Neural-network predictions (not calculations).

We ran ML-r2SCAN with HSE06 band edges on the point defect H_i in Rh3Pa3Sb4 (space group I-43d, no. 220) (under the most favorable growth conditions for the defect) (remark: further charges may be stable) and found that its formation energy with the Fermi level at midgap is 1.0 eV.

We ran an ML model of the study of a defect (r2SCAN+rVV10, against HSE06's band edges) on the point defect V_N in C16H12F5NO2 (space group P21, no. 4) (remark: further charges may be stable) and found that its formation energy of the defect with the Fermi level at mid-gap, under growth conditions that favour it is 1.7 eV.

When interstitial O in SrZnTi2O6 (space group C2/c) is calculated with an ML model of the study of a defect (r2SCAN, against HSE06's band edges) (remark: further charges may be stable), the formation energy of the defect with the Fermi level at mid-gap, under growth conditions that favour it is 1.6 eV.

When the point defect Ga_Zn in ordered Cd0.5Zn0.5S (space group P-4m2, no. 115) (under the most favorable growth conditions for the defect) is calculated with ML-r2SCAN with HSE06 band edges (remark: further charges may be stable), the formation energy with the Fermi level at midgap is -0.5 eV.

When the point defect V_Al in Al2MgSiN4 (space group I-42m, no. 121) (under the most favorable growth conditions for the defect) is calculated with ML-r2SCAN with HSE06 band edges (remark: further charges may be stable), the formation energy with the Fermi level at midgap is 7.2 eV.

When the point defect N_O in Nb4LuYb3O16 (space group P-1, no. 2) (under the most favorable growth conditions for the defect) is calculated with ML-r2SCAN with HSE06 band edges (remark: further charges may be stable), the formation energy with the Fermi level at midgap is 2.6 eV.

When the point defect Cl_O in dilithium peroxide (space group P21/c, no. 14) (under the most favorable growth conditions for the defect) is calculated with ML-r2SCAN with HSE06 band edges (remark: further charges may be stable), the formation energy with the Fermi level at midgap is 2.1 eV.

When the point defect Ga_Ge in germanium(II) selenide (space group Pnma, no. 62) (under the most favorable growth conditions for the defect) is calculated with ML-r2SCAN+rVV10 with HSE06 band edges (remark: further charges may be stable), the formation energy with the Fermi level at midgap is 0.8 eV.

When the point defect Si_i in olivine-type calcium thiosilicate (under the most favorable growth conditions for the defect) is calculated with ML-r2SCAN with HSE06 band edges (remark: further charges may be stable), the formation energy with the Fermi level at midgap is 3.3 eV.

We ran ML-r2SCAN with HSE06 band edges on the point defect V_S in olivine-type Mg2GeS4 (under the most favorable growth conditions for the defect) (remark: further charges may be stable) and found that its formation energy with the Fermi level at midgap is 1.5 eV.

We ran ML-r2SCAN with HSE06 band edges on the point defect I_S in cadmium monosulfide (space group R3m, no. 160) (under the most favorable growth conditions for the defect) (remark: further charges may be stable) and found that its formation energy with the Fermi level at midgap is 0.2 eV.

We ran ML-r2SCAN with HSE06 band edges on the point defect Br_Te in Sr2TeF2 (space group I4/mmm, no. 139) (under the most favorable growth conditions for the defect) (remark: further charges may be stable) and found that its formation energy with the Fermi level at midgap is -0.6 eV.

When the point defect V_Ti in Ti3Tb4O12 (space group P-1, no. 2) (under the most favorable growth conditions for the defect) is calculated with ML-r2SCAN with HSE06 band edges (remark: further charges may be stable), the formation energy with the Fermi level at midgap is 3.8 eV.

We ran ML-r2SCAN with HSE06 band edges on K vacancy in KGaSiS4 (space group I-4) (in the growth that favours it most) (remark: further charges may be stable) and found that its formation energy with the Fermi level at midgap is -0.1 eV.

We ran ML-r2SCAN with HSE06 band edges on the point defect Mn_Fe in FeAgGeS4 (space group I-4, no. 82) (under the most favorable growth conditions for the defect) (remark: further charges may be stable) and found that its formation energy with the Fermi level at midgap is 0.4 eV.

We ran an ML model of the study of a defect (r2SCAN, against HSE06's band edges) on the point defect Zn_i in γ-tantalum oxide nitride (remark: further charges may be stable) and found that its formation energy of the defect with the Fermi level at mid-gap, under growth conditions that favour it is -0.4 eV.